Estimates for ideal, clean interfaces

When the GaP(100)/Si3Ge(112) [diamond structure (110)] interface is calculated with surrogate r2SCAN+rVV10, the work of separation (WoS) is 2.31 J m⁻².
We ran surrogate r2SCAN+rVV10 on the NbAs(101)/LiGa(110) interface and found that its work of separation (WoS) is 2.01 J m⁻².
When the LaS(100)/Fe3O4(100) interface is calculated with surrogate r2SCAN+rVV10, the work of separation (WoS) is 1.93 J m⁻².
We ran surrogate r2SCAN+rVV10 on Cd(0001) on ζ-Fe2N-type W2C(101) (remark: this method has passed no lab check, and failed one on pairs that react) and found that its interfacial cleavage energy is 2.22 J m⁻².
When Fm-3m Ir(100) on Pnnm CuSe2(101) is calculated with surrogate r2SCAN+rVV10, the work of separation (WoS) is 3.14 J m⁻².
We ran surrogate r2SCAN+rVV10 on the Mo(111)/NbSe2(0001) interface and found that its work of separation (WoS) is 2.26 J m⁻².
We ran surrogate r2SCAN+rVV10 on P63/mmc Ta2AlC(0001) on I41/amd HfSiO4(101) (remark: this method failed a lab check: work of separation) and found that its work of separation (WoS) is 1.84 J m⁻².
We ran surrogate r2SCAN+rVV10 on the cubic La(100)/GaP(110) interface (remark: this method failed a lab check: work of separation) and found that its work of separation (WoS) is 2.25 J m⁻².